Values estimated by a neural network for materials that may not exist:

Formula  Space group  System  Theory  Remark  Result
Y₂In₂AsSeOF  I-4m2  -  ML-r2SCAN+rVV10  -  free-carrier plasma frequency 1.85 eV
MnBe4MoAsO9  P21/m  -  ML-DFT-r2SCAN  without LO-TO splitting  highest optical phonon frequency at Γ 983 1/cm
ZnS0.5625Se0.125Te0.3125/In0.3125Al0.6875As0.9375P0.0625 on AlP0.8125Sb0.1875(001)  -  -  ML-HSE06 with spin–orbit coupling  this method failed a lab check  conduction-band offset (second layer minus the first layer) -0.07 eV
Hf₃N₄ (trihafnium tetranitride)  Pnma  calculated at 300 K  ML-DFT-r2SCAN  -  κ_lat without phonon-isotope scattering 5.4 W/m·K
Rh (elemental rhodium)  -  gallium dissolved at low concentration  ML-DFT-r2SCAN  -  E_sol relative to the pure solute element -1.23 eV
Y₂MnIr₂  Immm  -  ML-OFR2  -  predicted band gap 0.00 eV
BeAlBS4  I-4  (231) surface  ML-DFT-r2SCAN  -  ionisation energy 6.40 eV
Ba₂SiO₄ (dibarium silicate)  Cmce  V_Ba migration, ion charge: 2, path: the easiest  ML-HSE06 on a learned potential's paths  -  Em 1.46 eV
Ta6AuAl6  R-3m  -  ML-DFT-r2SCAN  -  free-carrier plasma frequency 2.92 eV
BaTiO₃ (barium metatitanate)  P6₃/mmc  N-for-O substitution  ML-r2SCAN with HSE06 band edges  further charges may be stable  (0/−) acceptor level above the valence band 1.59 eV
In₂GaBAs₄  P222₁  -  ML-DFT-r2SCAN  -  bulk modulus B 72 GPa
Ca₂NiRhO₆  P2₁/c  -  ML-r2SCAN+U  -  hole effective mass mp* 4.2 m_e
Na8PtO6  R-3  (0001) surface, from the bulk band edges  ML-DFT-HSE06  -  ionisation energy 2.87 eV
Co-B-P glass (35 at.% B and 12 at.% P, balance Co)  -  -  ML-DFT-r2SCAN  a learned potential made the glass; the modulus is about 15% above a fully relaxed glass's  E 206 GPa
ScB₂(0001)/InGaSb₂(100) [zincblende (110)] Schottky contact  -  -  ML-r2SCAN+rVV10 with HSE06 band edges  this method failed a lab check  Schottky barrier Φn -0.10 eV
amorphous La53Se34Ta13 oxide  -  -  ML-DFT-r2SCAN  a learned potential made the glass  ΔEf -2.81 eV per atom